Rough figures, taken from calculations and perturbed at random

1. diamond cubic silicon, As<sub>Si</sub>-Cl<sub>i</sub> complex: approximate DFT-HSE06 (0/+2) level relative to the valence band maximum 0.52 eV
2. h-boron nitride (space group P6<sub>3</sub>/mmc, #194), N<sub>B</sub>-H<sub>i</sub> complex: approximate DFT-HSE06 (remark: some electrons of N_B–H_i(-3) may be the host's own; N_B–H_i(-3) may not be converged) (-3/-2) level relative to the valence band maximum 5.35 eV